Machine-learning estimates, not calculations

At the ML-HSE06 level, the Mg_Hf-P_O complex in monoclinic HfO2 [P21/c] shows a pair binding energy for a Fermi level at mid-gap of 1.23 eV.